Surrogate-model predictions

| compound | space group | system | theory | result |
|---|---|---|---|---|
| 4H-SiC | - | (Cu_i + Ti_C) complex | ML-estimated DFT-HSE06 | complex binding energy (> 0 is attractive) for neutral pair from neutral constituents 0.87 eV |
| beta-Ga2O3 | - | (Ga_i + Sn_Ga) complex | ML-DFT-HSE06 | complex binding energy (> 0 is attractive) for (Sn_Ga-Ga_i)^{×} from Sn_Ga^{•} + Ga_i^{•} + 2 e⁻ -0.23 eV |
| cubic GaP | - | (H_i + I_P) complex | estimated DFT-HSE06 | complex binding energy (> 0 is attractive) for neutral pair from neutral constituents 1.98 eV |
| rutile GeO2 | P42/mnm, tetragonal | (Hf_Ge + As_Ge) complex | ML-predicted DFT-HSE06 | complex binding energy (> 0 is attractive) for (As_Ge-Hf_Ge)^{•} from As_Ge^{•} + Hf_Ge^{×} 0.12 eV |
| bixbyite In2O3 | Ia-3 | Lu on In's site next to interstitial N | ML-DFT-HSE06 | complex binding energy (> 0 is attractive) for neutral pair from neutral constituents 0.3 eV |
| diamond cubic Si | Fd-3m, cubic | (Fe_i + Cl_i) complex | ML-predicted DFT-HSE06 | complex binding energy (> 0 is attractive) for (Cl_i-Fe_i)^{••} from Cl_i^{•} + Fe_i^{•} 0.01 eV |
| rhombohedral LaAlO3 | - | (Y_Al + W_La) complex | ML-predicted DFT-HSE06 | complex binding energy (> 0 is attractive) for (W_La-Y_Al)^{•} from W_La^{•} + Y_Al^{×} 0.37 eV |
| wurtzite AlN | - | (K_i + Ti_Al) complex | ML-estimated DFT-HSE06 | complex binding energy (> 0 is attractive) for (Ti_Al-K_i)^{×} from Ti_Al′ + K_i^{•} 1.16 eV |
| α-Al2O3 | R-3c, rhombohedral | (S_O + Mg_Al) complex | ML-predicted DFT-HSE06 | complex binding energy (> 0 is attractive) for (Mg_Al-S_O)′ from Mg_Al′ + S_O^{×} 0.01 eV |
| cubic Sc2O3 | Ia-3 | Be on Sc's site next to Ti on Sc's site | surrogate DFT-HSE06 | complex binding energy (> 0 is attractive) for (Be_Sc-Ti_Sc)′ from Be_Sc′ + Ti_Sc^{×} 0.21 eV |
| quartz (SiO2) | P3221, trigonal | (Y_Si + Ga_Si) complex | ML-predicted DFT-HSE06 | complex binding energy (> 0 is attractive) for (Ga_Si-Y_Si)^{•} from Ga_Si^{×} + Y_Si^{•} 1.43 eV |
| monoclinic HfO2 | P21/c, monoclinic | (Li_i + Cr_i) complex | ML-predicted DFT-HSE06 | complex binding energy (> 0 is attractive) for Fermi energy at the conduction band edge 0.28 eV |
| monoclinic ZrO2 | - | (Mn_i + Sn_Zr) complex | surrogate DFT-HSE06 | complex binding energy (> 0 is attractive) for (Sn_Zr-Mn_i)^{••} from Sn_Zr^{×} + Mn_i^{••} 0.31 eV |
| β-Si3N4 | P63/m | Nb on Si's site next to Te on N's site | ML-predicted DFT-HSE06 | complex binding energy (> 0 is attractive) for (Nb_Si-Te_N)′ from Nb_Si′ + Te_N^{×} 2.04 eV |
| bixbyite Y2O3 | - | (Mn_i + Zn_Y) complex | ML-predicted DFT-HSE06 | complex binding energy (> 0 is attractive) for Fermi energy at mid-gap 1.49 eV |
| diamond (C) | - | (P_C + H_C) complex | surrogate DFT-HSE06 | complex binding energy (> 0 is attractive) for Fermi energy at the valence band edge 3.18 eV |